Surrogate-model predictions (not first-principles results):

We ran ML-r2SCAN meta-GGA on MgTa2Co3Mo6 (I4/mmm) and found that its reflectance (450 nm) is 58.4 %.
When PtSi(101)/NbP(001), lattice match 2 is calculated with ML-r2SCAN+rVV10, the shortest distance across is 2.51 Å.
When Mg6TlAl2 (P-62m) is calculated with ML-r2SCAN meta-GGA, the interband ε2 (5 eV) is 1.32.
When Ba5Hf4Ge(BO3)10 (R-3c) is calculated with ML-r2SCAN+rVV10, the cohesive energy is 6.98 eV/atom.